Surrogate-model predictions for real and hypothetical materials

According to ML-r2SCAN, TiSr₆Ge₃O₁₄ (I4̄m2) has an estimated E_g of 3.73 eV.
According to ML-r2SCAN, Gd₇Sr₁₂Ge₁₂SbO₄₈ (R3̄) has an ε_∞ (r2SCAN) of 4.10.
At the ML-r2SCAN level, melt-quenched amorphous Si₂₆P₃₁C₁₆N₂₇ (mass density 2.212 g cm⁻³) (remark: a learned potential made the glass) shows a static relative permittivity of 9.7.
According to ML-HSE06, Tc₃Ca₆Br₁₄ (P3) has an effective mass of a hole (m*_h) of 10.7 m₀.